Machine-learning estimates, not calculations

With ML-estimated r2SCAN+rVV10, we obtain for cubic CoAl(110)/hexagonal Ho(0001) an interface separation energy of 3.35 J/m².

Calculations on Pnma IrSi(011) on F-43m AlP(100) with ML-estimated r2SCAN+rVV10 (remark: this method failed a lab check: work of separation) yield an interface separation energy of 2.17 J/m².

Calculations on P42/mnm FeGa3(001) on Fm-3m CaS(100) with ML-estimated r2SCAN+rVV10 yield an interface separation energy of 0.56 J/m².

With ML-estimated r2SCAN+rVV10, we obtain for Ni(001) bonded to Ga2O3(11−20) (corundum type) (remark: this method failed a lab check: a work of adhesion's change between two substrates) a work of interfacial separation per unit area of 2.05 J/m².

Calculations on P6/mmm BaAg5(10-10) on Pnma AlO2H(100) with ML-estimated r2SCAN+rVV10 (remark: this method failed a lab check: work of separation) yield an interface separation energy of 0.66 J/m².

With ML-estimated r2SCAN+rVV10, we obtain for cubic PbSe(100)/tetragonal LaOBr(001) an interface separation energy of 0.44 J/m².

Calculations on hexagonal PtSb(10-10)/pyrite-type CuS2(110) with ML-estimated r2SCAN+rVV10 yield an interface separation energy of 0.81 J/m².

With ML-estimated r2SCAN+rVV10, we obtain for Pnnm FeP2(101) on P-3m1 SrMg2Sb2(0001) an interface separation energy of 1.24 J/m².

Calculations on Ir(001) bonded to B-terminated CuAl2-structured Ta2B(001) with ML-estimated r2SCAN+rVV10 (remark: this method has passed no lab check, and failed one on pairs that react) yield a work of interfacial separation per unit area of 5.96 J/m².

With ML-estimated r2SCAN+rVV10, we obtain for CsCl-type TlCl(110)/rhombohedral GeSb2Te4(0001) an interface separation energy of 0.31 J/m².

With ML-estimated r2SCAN+rVV10, we obtain for TiSi2(111) [Fddd]/tetragonal MgF2(110) (remark: this method failed a lab check: work of separation) an interface separation energy of 0.29 J/m².

With ML-estimated r2SCAN+rVV10, we obtain for hexagonal NbSe2(0001)/rhombohedral RbLuSe2(10-14) (remark: this method failed a lab check: work of separation) an interface separation energy of 0.43 J/m².